Source of all values: a machine-learned model estimating the named method's output, not calculations or measurements. Some random noise has been added.

Result for Cr on Ge's site next to W on Ge's site in diamond-cubic Ge (Fd-3m), ML-hybrid DFT (HSE06) level, binding energy (positive if they attract) (between neutral defects): 1.6 eV.
If you need the interstitial binding energy (relative to the existing neutral cluster and a distant neutral interstitial, positive if bound) for the complex formed when an extra Fe atom between lattice sites joins the P4V cluster in diamond-cubic Ge (Fd-3m), ML-hybrid DFT (HSE06) gives 4.07 eV.
Using ML-hybrid DFT (HSE06), we find that the association energy (positive means attraction) for neutral pair from neutral constituents for a defect pair of ruthenium on the silicon site and yttrium on the silicon site in zincblende SiGe (ordered alloy phase) is 0.94 eV.
With ML-hybrid DFT (HSE06), the binding energy (positive if they attract) (between neutral defects) for In on Si's site next to S on Si's site in diamond cubic Si (Fd-3m) is 2.3 eV.
The short answer is that the ML-hybrid DFT (HSE06) binding energy E_b for neutral defects (energy released on pairing) for Ta on Si's site next to interstitial Co in zinc-blende SiGe (F-43m, an ordered alloy) is about 1.8 eV.
ML-hybrid DFT (HSE06) puts the binding energy (positive means attraction) for neutral pair from neutral constituents for a nearest-neighbor Cu_Si–Nbᵢ pair in zinc blende Si₀.₅Ge₀.₅ (#216, ordered alloy) at about 2.1 eV.
For reference, the ML-hybrid DFT (HSE06) complex binding energy for neutral pair from neutral constituents (positive means attraction) for a defect pair of an Au substitutional on Ge and an Al interstitial (Au_Ge–Al_i) in zinc blende SiGe (alloy in an ordered configuration) is 2.11 eV.
Using ML-hybrid DFT (HSE06), we find that the binding energy of the complex for neutral defects (energy released on pairing) for the W–Sc complex (W_{i}–Sc_{Si}) in diamond cubic silicon is 2.4 eV.
The total binding energy (energy released on assembling the neutral cluster from isolated neutral defects) obtained with ML-hybrid DFT (HSE06) for the dopant-decorated vacancy Sb2N2V in α-Ge is 6.5 eV.
The predicted association energy (positive if bound) for neutral pair from neutral constituents for a Li interstitial adjacent to substitutional F on the Ge site in zinc-blende Si0.5Ge0.5 (an ordered alloy), using ML-hybrid DFT (HSE06), is 1.55 eV.
Using ML-hybrid DFT (HSE06), we find that the association energy for neutral defects (energy cost of separating the pair) for a complex of Ag on a lattice site and the Cr interstitial in Si (silicon) is about 1.82 eV.
